A fitted model's guesses for possibly hypothetical materials.

crystal; space group; case; functional; remark; result
single-layer α-In2Se3 (octahedral In down) in contact with NiAl (110); -; -; ML-r2SCAN+rVV10 with HSE06 band edges; this method failed a lab check; n-type barrier height -0.15 eV
orthorhombic Li8Hf4TiMo3O16; Ama2; -; ML-r2SCAN+U; -; hole effective mass 2.17 m_0
LaAl0.75Sc0.25O3/LaSc0.75Y0.25O3 heterostructure, strained to LaAlO3 (001); -; -; an ML model of a dielectric-dependent hybrid + spin-orbit coupling; this method failed a lab check; ΔE_v (first layer relative to the second layer) -0.19 eV
orthorhombic CaZnGeO4; Pnma; -; ML-r2SCAN+U; -; hole effective mass 3.4 m_0
Ga; Fm-3m; dilute Sb solute; ML-r2SCAN meta-GGA; -; solution energy relative to the elemental solute 0.86 eV
amorphous Y0.7Ti0.3O1.41N0.16 deposited on 4H-SiC; -; -; ML-r2SCAN with hybrid band edges; "a learned potential made the glass; this method failed a lab check"; electron tunneling barrier -0.12 eV
amorphous Mo92Co8 oxide; -; -; ML-r2SCAN+rVV10; a learned potential made the glass; modulus of elasticity in tension 42.0 GPa
InAsP (P fraction 0.1875)/In0.375Ga0.625As0.9375P0.0625 heterostructure, strained to GaAs (001); -; -; ML-HSE06 + spin-orbit coupling; this method failed a lab check; ΔE_v (first layer relative to the second layer) 0.13 eV
single-layer WSSe (S side down) in contact with Td-WTe2; -; -; ML-r2SCAN+rVV10; -; work per unit area to rigidly separate the interface 0.26 J m-2
monoclinic MnMo3Ir (110); C2/c; -; ML-r2SCAN meta-GGA; -; specific surface energy 2.77 J m-2
monoclinic SmOF; Cc; -; ML-HSE06 hybrid DFT; -; high-frequency dielectric constant ε_∞ 3.24
Mn; I-43m; dilute Al solute; ML-r2SCAN meta-GGA; -; solution energy relative to the elemental solute -0.81 eV
bilayer MoZnTeSe6; -; -; ML-r2SCAN+rVV10; this method failed a lab check; ideal work of separation 0.324 J m-2
V4CoRu5; P4/mmm; -; ML-r2SCAN meta-GGA; -; shear modulus 106 GPa
F-43m BP(110) on Pca21 ZrO2(110); -; -; ML-r2SCAN+rVV10 with HSE06 band edges; -; ΔE_v (film relative to the substrate) 3.60 eV
C2/m CuAl(001) on I-42m NiSi3P4(100); -; -; ML-r2SCAN+rVV10 with HSE06 band edges; this method failed a lab check; n-type barrier height 0.57 eV